None of the values below was calculated or measured; each is a machine-learned estimate of what the named method would yield. Some random noise has been added.

Evaluating the impurity-modified work of separation for the interface between W(110) and rock salt-type TiC(001) containing 13.1 atoms/nm² of S (remark: this method has passed no lab check, and failed one on pairs that react) with ML-estimated r2SCAN+rVV10 gives 1.5 J/m².
Modelling the 1NN complex of an interstitial Pd atom with Pd at a site normally held by Ge in germanium with ML-estimated HSE06, one finds that the binding energy (energy released when two neutral defects form a neutral pair) is 1.37 eV.
For one B atom in place of a host Si atom at the Ti3Cu4 (relaxed from COD 1525233)/Si(001) interface (remark: an idealized interface), the ML-estimated r2SCAN segregation energy per atom (most stable interface position minus a position inside the semiconductor) is -1.4 eV.
The predicted binding energy (drop in energy from two distant neutral defects to one neutral pair) for GeO2 (P42/mnm) with substitutional Sb on the O site sitting right next to a single Se atom replacing O, using ML-estimated HSE06, is about -0.2 eV.
The defect-defect binding energy obtained with ML-estimated HSE06 for HfSiO4 (I41/amd) with Ti occupying one Hf site sitting right next to the C_i defect (remark: all defects neutral) is 1.9 eV.
The table lists the ML-estimated r2SCAN+rVV10 relaxed separation energy per unit area for Ta(110) in contact with bixbyite-type In2O3(110) across an interface containing 8.3 S atoms per square nanometre (remark: this method failed a lab check: a work of adhesion's change between two substrates) as 1.2 J/m2.
For an extra Au atom between lattice sites at the interface between amorphous Al2O3 and Si(001) (remark: an idealized interface; a learned potential made the glass), the ML-estimated r2SCAN best-site segregation energy is -0.95 eV.
The ML-estimated HSE06 value of the association energy (energy released on pairing, with all species neutral) for SiGe (F-43m) containing the Zn_i defect and a single B interstitial as nearest neighbours is 1.5 eV.
The binding energy that ML-estimated HSE06 assigns to Hf on the Ge sublattice as a nearest neighbour of Zn at a site normally held by Si in SiGe, ordered as zinc blende (the real alloy is random) (remark: all defects neutral) is 0.67 eV.
Applied to Mg on a host lattice site where V3Si meets SiGe(110) (remark: an idealized interface), ML-estimated r2SCAN gives the dopant segregation energy as about -1.1 eV.
At the ML-estimated HSE06 level, the trap binding energy (last interstitial only, all species neutral, positive if trapped) for the B interstitial trapped by a single B2V defect in Si is 6.03 eV.
